BiIrSe (P2$_1$3, #198), $\mathrm{I_{Se}}$ defect, optimal growth conditions for forming the defect by ML-r2SCAN with HSE06 band edges (remark: further charges may be stable) -> formation energy with the Fermi level at midgap 1.54 eV
Ag$_3$SbS$_3$ (P2$_1$/c, #14), $\mathrm{Cd_{Ag}}$ defect by an ML model of the study of a defect (r2SCAN+rVV10, against HSE06's band edges, with one trapped carrier's self-interaction removed) (remark: further charges may be stable) -> E$_f$(defect) at E$_F$ = (E$_V$ + E$_C$)/2 for the most favorable chemical potentials 0.73 eV
GaN (F$\bar{4}$3m, #216), $\mathrm{Ni_{Ga}}$ defect by an ML model of the study of a defect (r2SCAN, against HSE06's band edges) (remark: further charges may be stable) -> E$_f$(defect) at E$_F$ = (E$_V$ + E$_C$)/2 for the most favorable chemical potentials 3.35 eV
Al$_4$GeCl$_2$S (I$\bar{4}$2m, #121), $\mathrm{Si_{Al}}$ defect, optimal growth conditions for forming the defect by ML-r2SCAN+rVV10 with HSE06 band edges (remark: further charges may be stable) -> formation energy with the Fermi level at midgap 1.29 eV
MgSiAsP (Cc, #9), $\mathrm{Li_{Mg}}$ defect, optimal growth conditions for forming the defect by ML-r2SCAN with HSE06 band edges (remark: further charges may be stable) -> formation energy with the Fermi level at midgap 0.62 eV
ordered Sn$_{0.125}$Ge$_{0.875}$Te (R3m, #160), $\mathrm{Ga_{Ge}}$ defect, optimal growth conditions for forming the defect by ML-r2SCAN+rVV10 with HSE06 band edges (remark: further charges may be stable) -> formation energy with the Fermi level at midgap 0.36 eV
Hf$_2$Pd$_2$AlSb (I$\bar{4}$2d, #122), $\mathrm{Se_{Sb}}$ defect, optimal growth conditions for forming the defect by ML-r2SCAN with HSE06 band edges (remark: further charges may be stable) -> formation energy with the Fermi level at midgap 1.67 eV
Ag$_3$SbSe$_2$S$_2$ (C2, #5), $\mathrm{O_{Sb}}$ defect, optimal growth conditions for forming the defect by ML-r2SCAN+rVV10 with HSE06 band edges (remark: further charges may be stable) -> formation energy with the Fermi level at midgap 2.31 eV
Li$_3$Zn$_2$SbO$_6$ (C2/m, #12), $\mathrm{Cl_{O}}$ defect, optimal growth conditions for forming the defect by ML-r2SCAN with HSE06 band edges (remark: further charges may be stable) -> formation energy with the Fermi level at midgap 1.54 eV
CNGS (Ca$_3$Ga$_3$NbSi$_2$O$_{14}$), $\mathrm{Cu_{i}}$ defect by an ML model of the study of a defect (r2SCAN, against HSE06's band edges) (remark: further charges may be stable) -> E$_f$(defect) at E$_F$ = (E$_V$ + E$_C$)/2 for the most favorable chemical potentials 1.45 eV
Zn2Si2SbP3 (C2), interstitial H by an ML model of the study of a defect (r2SCAN+rVV10, against HSE06's band edges) (remark: further charges may be stable) -> E$_f$(defect) at E$_F$ = (E$_V$ + E$_C$)/2 for the most favorable chemical potentials 1.64 eV
LiIn$_3$AsPSe$_2$ (P$\bar{4}$m2, #115), $\mathrm{As_{In}}$ defect, optimal growth conditions for forming the defect by ML-r2SCAN with HSE06 band edges (remark: further charges may be stable) -> formation energy with the Fermi level at midgap 1.26 eV
ScVCo$_2$Sb$_2$ (Pmn2$_1$, #31), $\mathrm{Al_{V}}$ defect by an ML model of the study of a defect (r2SCAN, against HSE06's band edges) (remark: further charges may be stable) -> E$_f$(defect) at E$_F$ = (E$_V$ + E$_C$)/2 for the most favorable chemical potentials 0.53 eV
Ba$_2$LaGaO$_5$ (Ima2, #46), $\mathrm{Ti_{Ba}}$ defect, optimal growth conditions for forming the defect by ML-r2SCAN with HSE06 band edges (remark: further charges may be stable) -> formation energy with the Fermi level at midgap 1.72 eV
ZnTiO$_3$ (R$\bar{3}$, #148), $\mathrm{F_{O}}$ defect, optimal growth conditions for forming the defect by ML-r2SCAN with HSE06 band edges (remark: further charges may be stable) -> formation energy with the Fermi level at midgap -0.64 eV
Ba3P2O8 (R-3m), La on Ba's site, in the growth that favours it most by ML-r2SCAN with HSE06 band edges (remark: further charges may be stable) -> formation energy with the Fermi level at midgap -0.14 eV
AgHgSCl (Pmma, #51), $\mathrm{Ni_{i}}$ defect by an ML model of the study of a defect (r2SCAN, against HSE06's band edges) (remark: further charges may be stable) -> E$_f$(defect) at E$_F$ = (E$_V$ + E$_C$)/2 for the most favorable chemical potentials 1.41 eV
HfSeS$_3$ (Pnma, #62), $\mathrm{Hf_{Se}}$ defect, optimal growth conditions for forming the defect by ML-r2SCAN+rVV10 with HSE06 band edges (remark: further charges may be stable) -> formation energy with the Fermi level at midgap 1.94 eV
ordered ZnTe$_{0.875}$S$_{0.125}$ (F$\bar{4}$3m, #216), $\mathrm{S_{Zn}}$ defect, optimal growth conditions for forming the defect by ML-r2SCAN+rVV10 with HSE06 band edges (remark: further charges may be stable) -> formation energy with the Fermi level at midgap 2.33 eV
AgZnScF$_6$ (P$\bar{3}$1c, #163), $\mathrm{H_{i}}$ defect, optimal growth conditions for forming the defect by ML-r2SCAN with HSE06 band edges (remark: further charges may be stable) -> formation energy with the Fermi level at midgap 1.93 eV
RaPt$_2$S$_3$ (P4$_1$2$_1$2, #92), $\mathrm{V_{Ra}}$ defect, optimal growth conditions for forming the defect by ML-r2SCAN with HSE06 band edges (remark: further charges may be stable) -> formation energy with the Fermi level at midgap 0.76 eV
RbBePO$_4$ (Pna2$_1$, #33), $\mathrm{F_{O}}$ defect, optimal growth conditions for forming the defect by ML-r2SCAN with HSE06 band edges (remark: further charges may be stable) -> formation energy with the Fermi level at midgap 1.14 eV
La2S3 (P-3m1), C on S's site, in the growth that favours it most by ML-r2SCAN with HSE06 band edges (remark: further charges may be stable) -> formation energy with the Fermi level at midgap 3.25 eV
La$_2$ZnNiS$_5$ (P2$_1$, #4), $\mathrm{V_{Zn}}$ defect, optimal growth conditions for forming the defect by ML-r2SCAN+rVV10 with HSE06 band edges (remark: further charges may be stable) -> formation energy with the Fermi level at midgap 0.73 eV